Crystal, Space group, Case, Method, Result
tetragonal Ba4Zr3O10, I4/mmm, (105) surface plane, ML-DFT-r2SCAN, direction-averaged surface stress (tensile positive) 1.04 N/m
rhombohedral MnPoO3, R-3, -, ML-r²SCAN+U shifted to the HSE06 gap, ideal PCE at 0.5 μm absorber thickness (direct transitions only) 8.1 %
rhombohedral Ca7Nb6O21, R-3, "neutral V_O defect, μ_O at the O-rich limit", ML-DFT-r2SCAN, ΔM_net 0.00 μB
Mg12Ta2Zn3RhS4O2, R3m, -, ML-DFT-r2SCAN, hyperbolic window width 0.242 eV
monoclinic MoPd2, C2/m, -, ML-DFT-r2SCAN, worst-axis ρ_0λ 17.6 ×10⁻¹⁶ Ω m²
triclinic Na3V(TiO4)3, P-1, -, ML-r²SCAN+U, valence-band separation E_v1 − E_v2 within the VBM spin channel 0.043 eV
InAs/Al0.75Ga0.25As0.0625Sb0.9375 heterostructure (substrate: GaSb(001)), -, -, ML-HSE06 + spin-orbit coupling, predicted bandgap of the second layer 1.40 eV
tetragonal Ta5Mo4Ir, P4/mmm, -, ML-DFT-r2SCAN, average interband ε₂ between 800 and 2500 nm 56.5